Values estimated by a neural network (not calculations):

formula & method & remark & refractive index at 633 nm \\
\hline
amorphous Al75B25 oxynitride with 56% N & ML-r2SCAN with HSE06's shift & a learned potential made the glass; this method failed a lab check & 1.877 \\
amorphous Ga41Si40In19 oxide & ML-r2SCAN with HSE06's shift & a learned potential made the glass; this method failed a lab check & 1.728 \\
a-Bi$_{0.52}$Al$_{0.48}$O$_x$N$_y$ (N/(N+O) = 0.19) & ML-r2SCAN with HSE06's shift & a learned potential made the glass; this method failed a lab check & 2.233 \\
amorphous (SnO2)0.824(In2O3)0.176 & ML-r2SCAN with HSE06's shift & a learned potential made the glass; this method failed a lab check & 2.099 \\
amorphous Sn82Hf18 oxide & ML-r2SCAN with HSE06's shift & a learned potential made the glass; this method failed a lab check & 2.066 \\
amorphous (SnO2)0.62(Ga2O3)0.17(ZnO)0.211 & ML-r2SCAN with HSE06's shift & a learned potential made the glass; this method failed a lab check & 2.029 \\
amorphous Zn53Al29Ga18 oxide & ML-r2SCAN with HSE06's shift & a learned potential made the glass; this method failed a lab check & 1.849 \\
amorphous (SnO2)0.747(Ga2O3)0.149(ZnO)0.103 & ML-r2SCAN with HSE06's shift & a learned potential made the glass; this method failed a lab check & 2.041 \\
amorphous (Bi2O3)0.635(Ta2O5)0.154(Ga2O3)0.135(MgO)0.077 & ML-r2SCAN with HSE06's shift & a learned potential made the glass; this method failed a lab check & 2.283 \\
amorphous Si0.7Y0.3O1.439N0.274 & ML-r2SCAN with HSE06's shift & a learned potential made the glass; this method failed a lab check & 1.740 \\
amorphous Hf83C17 at 2.191 g/cm³ & ML-r2SCAN with HSE06's shift & a learned potential made the glass; this method failed a lab check & 2.552 \\
amorphous (SiO2)0.568(Al2O3)0.154(CaO)0.249(B2O3)0.03 & ML-r2SCAN with HSE06's shift & a learned potential made the glass; this method failed a lab check & 1.570 \\
amorphous (HfO2)0.51(SnO2)0.29(ZnO)0.2 & ML-r2SCAN with HSE06's shift & a learned potential made the glass; this method failed a lab check & 2.055 \\
amorphous Sn78Hf22 oxide & ML-r2SCAN with HSE06's shift & a learned potential made the glass; this method failed a lab check & 2.063 \\
amorphous Ta91N4H5 (at.%, ρ = 2.283 g/cm³) & ML-r2SCAN with HSE06's shift & a learned potential made the glass; this method failed a lab check & 2.69 \\
amorphous (HfO2)0.674(SiO2)0.29(Ta2O5)0.036 & ML-r2SCAN with HSE06's shift & a learned potential made the glass; this method failed a lab check & 1.918 \\
amorphous (Al2O3)0.786(PbO)0.214 & ML-r2SCAN with HSE06's shift & a learned potential made the glass; this method failed a lab check & 1.783 \\
amorphous (SiO2)0.866(Bi2O3)0.07(CaO)0.064 & ML-r2SCAN with HSE06's shift & a learned potential made the glass; this method failed a lab check & 1.596 \\
amorphous (WO3)0.38(ZnO)0.35(SiO2)0.21(MgO)0.06 & ML-r2SCAN with HSE06's shift & a learned potential made the glass; this method failed a lab check & 1.809 \\
amorphous (HfO2)0.97(SiO2)0.03 & ML-r2SCAN with HSE06's shift & a learned potential made the glass; this method failed a lab check & 2.081 \\
amorphous Sr55Cu21Zr18Ge6 oxide & ML-r2SCAN with HSE06's shift & a learned potential made the glass; this method failed a lab check & 1.910 \\
amorphous Zn45Ge34Fe21 oxide & ML-r2SCAN with HSE06's shift & a learned potential made the glass; this method failed a lab check & 1.910 \\
amorphous B56Al40K4 oxide & ML-r2SCAN with HSE06's shift & a learned potential made the glass; this method failed a lab check & 1.532 \\
amorphous (ZnO)0.885(In2O3)0.042(ZrO2)0.073 & ML-r2SCAN with HSE06's shift & a learned potential made the glass; this method failed a lab check & 2.089 \\
amorphous Te86W14 oxide & ML-r2SCAN with HSE06's shift & a learned potential made the glass; this method failed a lab check & 2.199 \\
amorphous Sr69Ta31 oxide & ML-r2SCAN with HSE06's shift & a learned potential made the glass; this method failed a lab check & 1.863 \\
amorphous Al63Si37 oxynitride with 7% N & ML-r2SCAN with HSE06's shift & a learned potential made the glass; this method failed a lab check & 1.637 \\
amorphous (SiO2)0.686(Al2O3)0.143(ZrO2)0.171 & ML-r2SCAN with HSE06's shift & a learned potential made the glass; this method failed a lab check & 1.599 \\
amorphous (HfO2)0.7(ZrO2)0.2(TiO2)0.06(SrO)0.04 & ML-r2SCAN with HSE06's shift & a learned potential made the glass; this method failed a lab check & 2.110 \\
amorphous Zn42W32Ga26 oxide & ML-r2SCAN with HSE06's shift & a learned potential made the glass; this method failed a lab check & 1.915 \\
amorphous (Ta2O5)0.9(Na2O)0.1 & ML-r2SCAN with HSE06's shift & a learned potential made the glass; this method failed a lab check & 2.073 \\
amorphous Zr18Si20N45H17 (at.%, ρ = 1.552 g/cm³) & ML-r2SCAN with HSE06's shift & a learned potential made the glass; this method failed a lab check & 1.990 \\